Rough figures, taken from calculations and perturbed at random

| crystal | symmetry | system | method | remark | result |
|---|---|---|---|---|---|
| monoclinic HfO2 | P21/c | C on the O site paired with C on the O site | approximate HSE06 | a level of C_O–C_O may be missing | binding energy at E_F = mid-gap 6.03 eV |
| HfSiO4 | I41/amd | O vacancy directly beside a vacant O site | approximate HSE06 | - | binding energy (positive if they attract) (v_O(-2) + v_O(-1) → v_O–v_O(-3)) 0.33 eV |
| 4H-SiC | P63mc | interstitial O atom in the first coordination shell of a single Si vacancy | approximate HSE06 | v_Si–O_i can rearrange into a lower defect; v_Si can rearrange into a lower defect | reaction energy gain for v_Si(-1) + O_i(0) → v_Si–O_i(-1) 2.58 eV |
| c-In2O3 | - | complex of C occupying one O site and a single Si atom replacing In at nearest-neighbour separation | approximate HSE06 | the host may rearrange around C_O–Si_In(+7); C_O–Si_In(+7) may not be converged; C_O(+6) may not be converged | binding energy (positive if they attract) (C_O(+6) + Si_In(+1) → C_O–Si_In(+7)) -0.49 eV |